Neural-network predictions for materials that may not exist (not calculations):

With ML-r²SCAN, we obtain for Y3NbN2 (P6_3/mmc, hexagonal) a minimum plasma frequency of 1.60 eV.
With ML-r²SCAN, we obtain for Sr8NiIrRh2 (Pc, monoclinic) a minimum plasma frequency of 1.55 eV.
With ML-r²SCAN, we obtain for Y4Pt2InPd (R-3m) a minimum plasma frequency of 4.18 eV.
Calculations on Ti6CrIn2 (P-62m, hexagonal) with ML-r²SCAN yield a minimum plasma frequency of 1.02 eV.